Surrogate-model predictions

We ran ML-HSE06 hybrid DFT on the Al–H complex (Al_In–H_i) in cubic In2O3 and found that its binding energy (positive if they attract) (Al_In(0) + H_i(+1) → Al_In–H_i(+1)) is 0.23 eV.
We ran ML-estimated HSE06 hybrid DFT on Br on As's site next to Hf on B's site in cubic BAs and found that its binding energy (positive if they attract) (Br_As(0) + Hf_B(+1) + e⁻ → Br_As–Hf_B(0)) is 0.83 eV.
When the Hf–vacancy complex (Hf_Si–V_N) in sinoite (Si2N2O) is calculated with ML-estimated HSE06 hybrid DFT, the binding energy (positive if they attract) (Hf_Si(0) + v_N(0) → Hf_Si–v_N(0)) is 1.33 eV.
We ran ML-HSE06 hybrid DFT on Be on Ga's site next to Si on O's site in beta-Ga2O3 (C2/m) and found that its binding energy (positive if they attract) (Be_Ga(-1) + Si_O(+4) → Be_Ga–Si_O(+3)) is 2.76 eV.
When the Li–Sc complex (Li_Zn–Sc_In) in ZnGaInO4 (P2/m, no. 10) (chemically ordered alloy) is calculated with estimated HSE06 hybrid DFT, the binding energy (positive if they attract) (between neutral defects) is 0.03 eV.
We ran ML-predicted HSE06 hybrid DFT on the Ca–Mg complex (Ca_Si–Mg_Si) in β-Si3N4 and found that its binding energy (positive if they attract) (Ca_Si(0) + Mg_Si(-1) → Ca_Si–Mg_Si(-1)) is 1.06 eV.
When In on Zn's site next to Re on Zn's site in wurtzite ZnO (P63mc) is calculated with estimated HSE06 hybrid DFT, the binding energy (positive if they attract) (between neutral defects) is -0.42 eV.
When the Ga–Na complex (Ga_F–Na_Ca) in fluorite CaF2 is calculated with ML-HSE06 hybrid DFT, the binding energy (positive if they attract) (Ga_F(+4) + Na_Ca(-1) → Ga_F–Na_Ca(+3)) is 2.69 eV.
When Si on Sn's site next to a vacancy of O in rutile SnO2 (P42/mnm) is calculated with surrogate HSE06 hybrid DFT, the binding energy (positive if they attract) (Si_Sn(0) + v_O(+2) → Si_Sn–v_O(+2)) is 0.85 eV.
When the C–K complex (C_O–K_i) in fluorite CeO2 is calculated with surrogate HSE06 hybrid DFT, the binding energy (positive if they attract) (C_O(-1) + K_i(+1) → C_O–K_i(0)) is 0.39 eV.
We ran estimated HSE06 hybrid DFT on the Te–vacancy complex (Te_S–V_S) in molybdenite (MoS2) (P63/mmc, no. 194) and found that its binding energy (positive if they attract) (between neutral defects) is 0.23 eV.
When O on Si's site next to O on Si's site in diamond cubic Si (Fd-3m) is calculated with estimated HSE06 hybrid DFT, the binding energy (positive if they attract) (between neutral defects) is 3.03 eV.
When the Be–Ge complex (Be_C–Ge_Si) in 4H-SiC (P63mc, no. 186) is calculated with surrogate HSE06 hybrid DFT, the binding energy (positive if they attract) (between neutral defects) is 0.45 eV.
When the N–N complex (N_O–N_O) in m-HfO2 is calculated with ML-predicted HSE06 hybrid DFT, the binding energy (positive if they attract) (between neutral defects) is 1.63 eV.
When the As–Zr complex (As_N–Zr_Al) in wurtzite AlN is calculated with estimated HSE06 hybrid DFT, the binding energy (positive if they attract) (As_N(+2) + Zr_Al(+1) → As_N–Zr_Al(+3)) is -0.68 eV.
We ran ML-HSE06 hybrid DFT on the Hf–vacancy complex (Hf_Zn–V_Zn) in sphalerite ZnTe and found that its binding energy (positive if they attract) (Fermi level at the conduction band's bottom) is 0.26 eV.
When the Ga–Zn complex (Ga_As–Zn_Al) in zinc-blende AlAs is calculated with ML-estimated HSE06 hybrid DFT, the binding energy (positive if they attract) (Fermi level at the conduction band's bottom) is -1.05 eV.
We ran estimated HSE06 hybrid DFT on the Fe–Cl complex (Fe_Ga–Cl_i) in wurtzite GaN (P63mc, no. 186) and found that its binding energy (positive if they attract) (Fermi level at the conduction band's bottom) is 0.36 eV.
We ran ML-estimated HSE06 hybrid DFT on the P–Cu complex (P_Si–Cu_i) in quartz (SiO2) (P3221, no. 154) and found that its binding energy (positive if they attract) (between neutral defects) is 3.88 eV.
We ran surrogate HSE06 hybrid DFT on Y on Sc's site next to interstitial Na in cubic Sc2O3 (Ia-3) and found that its binding energy (positive if they attract) (Y_Sc(0) + Na_i(-1) → Y_Sc–Na_i(-1)) is 0.57 eV.
When Ga on Y's site next to Hf on Y's site in cubic Y2O3 (Ia-3) is calculated with ML-predicted HSE06 hybrid DFT, the binding energy (positive if they attract) (Ga_Y(0) + Hf_Y(+1) → Ga_Y–Hf_Y(+1)) is 0.21 eV.
When the Al–Co complex (Al_Ti–Co_i) in anatase TiO2 is calculated with ML-estimated HSE06 hybrid DFT, the binding energy (positive if they attract) (Al_Ti(-1) + Co_i(+1) → Al_Ti–Co_i(0)) is 0.26 eV.
We ran ML-HSE06 hybrid DFT on the Cl–Se complex (Cl_O–Se_O) in alpha-quartz GeO2 and found that its binding energy (positive if they attract) (Cl_O(+1) + Se_O(+2) → Cl_O–Se_O(+3)) is -0.71 eV.
When the vacancy–Cu complex (V_Ge–Cu_i) in diamond-cubic Ge (Fd-3m, no. 227) is calculated with ML-estimated HSE06 hybrid DFT, the binding energy (positive if they attract) (v_Ge(-3) + Cu_i(+1) → v_Ge–Cu_i(-2)) is 1.54 eV.
We ran ML-HSE06 hybrid DFT on the Na–Te complex (Na_Al–Te_O) in alpha-Al2O3 and found that its binding energy (positive if they attract) (Na_Al(-2) + Te_O(+2) → Na_Al–Te_O(0)) is 3.05 eV.
When La on Hf's site next to S on O's site in HfSiO4 (I41/amd) is calculated with ML-HSE06 hybrid DFT, the binding energy (positive if they attract) (La_Hf(-1) + S_O(+2) → La_Hf–S_O(+1)) is 1.15 eV.
We ran ML-predicted HSE06 hybrid DFT on the Ge–Sn complex (Ge_In–Sn_In) in cubic InP (F-43m, no. 216) and found that its binding energy (positive if they attract) (between neutral defects) is -0.3 eV.
We ran ML-estimated HSE06 hybrid DFT on P on Cu's site next to a vacancy of O in Cu2O (Pn-3m) and found that its binding energy (positive if they attract) (P_Cu(0) + v_O(0) → P_Cu–v_O(0)) is 0.15 eV.
When the Al–Sb complex (Al_W–Sb_W) in 2H-WSe2 is calculated with estimated HSE06 hybrid DFT, the binding energy (positive if they attract) (Al_W(0) + Sb_W(-1) + h⁺ → Al_W–Sb_W(0)) is 0.34 eV.
When a vacancy of O next to interstitial Mn in monoclinic ZrO2 (P21/c) is calculated with ML-predicted HSE06 hybrid DFT, the binding energy (positive if they attract) (Fermi level at the conduction band's bottom) is 0.96 eV.
When the Ba–Ca complex (Ba_B–Ca_B) in c-BN is calculated with ML-predicted HSE06 hybrid DFT, the binding energy (positive if they attract) (Fermi level at the conduction band's bottom) is -0.05 eV.
When S on O's site next to Sc on Mg's site in MgO (Fm-3m) is calculated with surrogate HSE06 hybrid DFT, the binding energy (positive if they attract) (S_O(+2) + Sc_Mg(+1) → S_O–Sc_Mg(+3)) is -0.88 eV.